KPN2 [I-42d] (at 300 K) was studied in ML-r2SCAN, where its isotopically pure lattice thermal conductivity equals 14.3 W/(m K).
AlGaS3 [C2/m] was studied in ML-r2SCAN+rVV10, where its mean electron mass equals 0.50 electron masses.
the AlMgCaBa(110) surface [F-43m] was studied in ML-r2SCAN, where its work function equals 2.77 eV.
Within an ML model of a dielectric-dependent hybrid + spin-orbit coupling, a LaGaO3/AgTa0.25Nb0.75O3 heterostructure (substrate: LSAT(001)) (remark: this method failed a lab check) is found to have an electron barrier from the first layer into the second of -2.63 eV.
Within ML-r2SCAN+rVV10, C0.42B0.38H0.2 glass (2.021 g/cm3) (remark: a learned potential made the glass) is found to have a Young's modulus of 199 GPa.
Within ML-r2SCAN+rVV10 with HSE06 band edges, a SrSe(100) (Fm-3m)/InGaN2(110) (Pmc21) [wurtzite (10-10)] junction is found to have a valence offset (film less substrate) of 0.06 eV.
Within ML-r2SCAN with HSE06 band edges, the point defect As(i) in Ga2Sr3As4 [C2/c] (remark: further charges may be stable) is found to have a transition level above valence band (0/-1) of 0.41 eV.
Within an ML model of a learned potential, Si0.97Ta0.03OxNy glass (N/(N+O) = 0.14) is found to have a density of 2.54 g/cm³.